* Al0.1875Ga0.8125As0.5625P0.4375–Ga0.25Al0.75P heterointerface on a (001) GaAs0.4375P0.5625 substrate: ML-HSE06 + spin-orbit coupling (remark: this method failed a lab check) barrier height for holes going from Al0.1875Ga0.8125As0.5625P0.4375 to Al0.75Ga0.25P 0.63 eV
* TiPd3Rh intermetallic (P-1): ML-DFT-r2SCAN estimated Eg 0.00 eV
* AlN–Zn0.8125Mg0.1875O heterointerface on a (0001) AlN substrate: ML-HSE06 + spin-orbit coupling (remark: this method failed a lab check) barrier height for electrons going from AlN to Mg0.1875Zn0.8125O -1.55 eV
* SrCaMg2Sn2 intermetallic (P3m1): ML-DFT-r2SCAN ħω_p 1.24 eV